| compound | space group | theory | result |
|---|---|---|---|
| triclinic Cu7Ga4Pt | P1 | ML-DFT (r2SCAN) | cohesive energy with spin-orbit coupling 3.78 eV/atom |
| cubic As4Ni3Th3 | I-43d | ML-r2SCAN and r2SCAN+rVV10 | electronic polarisability 41.3 Å³ per formula unit |
| rhombohedral Au5CuHf7Mn14Se45 | R3m | ML-r2SCAN+rVV10 | interband ε2 (3 eV) 9.0 |
| AmAgSi4O10 | P4/ncc | ML-DFT (r2SCAN) | vibrational free energy (200 K) 76.6 meV/atom |
| monoclinic Cs2InLiMgSn3 | C2/m | ML-DFT (r2SCAN) | density 4.40 g/cm³ |
| monoclinic Bi2F2STe | Pc | ML-DFT (r2SCAN) | cohesive energy 3.25 eV/atom |
| tetragonal Rh4V | I4/m | ML-DFT (r2SCAN) | vibrational free energy (298 K) -14 meV/atom |
| orthorhombic MgAgSb (magnesium silver antimonide) | Pnma | ML-DFT (r2SCAN) | resistivity times mean free path along best axis 113 ×10⁻¹⁶ Ω m² |